ML-RPBE predicts that the (1 0 0) surface of CuOPt3 (space group Pm-3m) has a RPBE adsorption energy of C of 1.87 eV.

an ML model of the study of adsorption in HSE06+D4 (starting from r2SCAN's structures) gives the (0001) surface of AgTe6Zr3 (space group P-31m) a ΔE_S* (HSE06+D4) of 0.26 eV.

ML-RPBE gives the (0 0 1) surface of Cr2FeLiO8VZn (space group C2/m) a RPBE adsorption energy of C of 3.53 eV.

an ML model of the study of adsorption in HSE06+D4 (starting from r2SCAN's structures) gives the (100) surface of VAuTe (space group P213) an E_ads of COOH (HSE06+D4) of -1.01 eV.

an ML model of the study of adsorption in HSE06 (starting from r2SCAN's structures) predicts that the (1 1 2) surface of B2Ni2Zr (space group I4/mmm) has an E_ads(S) from HSE06 of -2.26 eV.

an ML model of the study of adsorption in HSE06+D4 (starting from r2SCAN's structures) predicts that the (0001) surface of Co8Ga7P5 (space group P3m1) has a ΔE_N* (HSE06+D4) of 0.17 eV.

ML-RPBE predicts that the (0 0 1) surface of As2Pd2Pt3 (space group C2/m) has a RPBE adsorption energy of H of -0.09 eV.

ML-RPBE predicts that the (1 1 1) surface of Al3Fe2Si (space group Fd-3m) has a *OH adsorption energy ΔE from RPBE of -1.38 eV.

an ML model of the study of adsorption in HSE06 (starting from r2SCAN's structures) gives the (10-17) surface of N2TaTi2 (space group R-3m) a ΔE_ads(OH) at the HSE06 level of -2.31 eV.

an ML model of the study of adsorption in HSE06 (starting from r2SCAN's structures) predicts that the (1 1 0) surface of Fe3Ga (space group Fm-3m) has an E_ads(H) from HSE06 of -0.86 eV.

ML-r2SCAN gives the (103) surface of IrCu2Al5 (space group Immm) a *CO adsorption energy ΔE from r2SCAN of -1.30 eV.

ML-BEEF-vdW, on RPBE's structures gives the (2 1 1) surface of CaH3Pd (space group Pm-3m) a BEEF-vdW oxygen adsorption energy E_ads of -0.69 eV.

ML-RPBE predicts that the (20-21) surface of Cu4Si3 (space group P-3m1) has a RPBE adsorption energy of N of 0.02 eV.

ML-RPBE gives the (001) surface of Y5GaS4 (space group I4/m) a RPBE adsorption energy of N of -0.45 eV.

ML-RPBE predicts that the (0001) surface of Nb12SnZn6 (space group R-3) has a *OH adsorption energy ΔE from RPBE of -1.57 eV.

an ML model of the study of adsorption in HSE06 (starting from r2SCAN's structures) predicts that the (1 0 0) surface of Mo3Nb2Ta (space group I-4) has an E_ads(H) from HSE06 of -1.04 eV.